# Values estimated by a neural network for known or invented materials (not calculations)

ML-r²SCAN run on ZnCN3H6I3 (space group P1) finished: electron effective mass m* = 0.58 mₑ